# Machine-learning estimates for materials that may not exist (not calculations)

Calculations on melt-quenched amorphous Al2O3-SnO2-Ga2O3 (30.1 mol% Al2O3 and 9.8 mol% Ga2O3, balance SnO2) with ML-r2SCAN+rVV10 (remark: a learned potential made the glass) yield a mass density of 5.23 g/cm^3.

With ML-DFT-r2SCAN, we obtain for amorphous Zr90W10 (remark: a learned potential made the glass) a mass density of 7.45 g/cm^3.

With ML-r2SCAN+rVV10, we obtain for amorphous Hf–Y–O–N (31.3 at.% Hf, 6 at.% Y, 45.2 at.% O and 17.6 at.% N) (remark: a learned potential made the glass) a mass density of 9.10 g/cm^3.

Calculations on melt-quenched amorphous Hf0.84Ta0.16O0.85N0.82 with ML-r2SCAN+rVV10 (remark: a learned potential made the glass) yield a mass density of 10.02 g/cm^3.